Y₂Fe₂Ga₂O₉ (Pbam), (210) facet, from the bulk band edges
functional: ML-r2SCAN+U
E_vac − E_VBM: 6.35 eV

barite (barium sulfate), (210) facet, from the bulk band edges
functional: ML-DFT (r2SCAN)
E_vac − E_VBM: 7.81 eV

C₅H₆O₆Sb (P2₁/c), (010) facet, from the bulk band edges
functional: ML-hybrid DFT (HSE06)
E_vac − E_VBM: 6.98 eV

ZnMnP₂O₇ (P2₁/c), (112) facet, from the bulk band edges
functional: ML-DFT (r2SCAN)
E_vac − E_VBM: 6.81 eV

Al2CdAg2Hg3Se8 (Pnma), (210) surface, from the bulk band edges
functional: ML-DFT (r2SCAN)
E_vac − E_VBM: 5.76 eV

RbNa3(NO3)4 (R32), (10-14) surface, from the bulk band edges
functional: ML-hybrid DFT (HSE06)
E_vac − E_VBM: 7.41 eV

strontium cobalt vanadate (I4₁/acd), (101) facet, from the bulk band edges
functional: ML-hybrid DFT (HSE06)
E_vac − E_VBM: 6.83 eV

InGaSeS2 (R3m), (0001) surface, from the bulk band edges
functional: ML-hybrid DFT (HSE06)
E_vac − E_VBM: 6.62 eV

SrNiF4 (I4/mcm), (100) surface, from the bulk band edges
functional: ML-DFT (r2SCAN)
E_vac − E_VBM: 7.33 eV

LaLu₂N₃ (P6₃/mmc), (0001) facet, from the bulk band edges
functional: ML-DFT (r2SCAN)
E_vac − E_VBM: 1.77 eV

Ca₂MnInO₅ (P2₁), (100) facet, from the bulk band edges
functional: ML-DFT (r2SCAN)
E_vac − E_VBM: 4.82 eV

Ba₄Mn₃O₁₀ (Cmce), (010) facet, from the bulk band edges
functional: ML-hybrid DFT (HSE06)
E_vac − E_VBM: 4.65 eV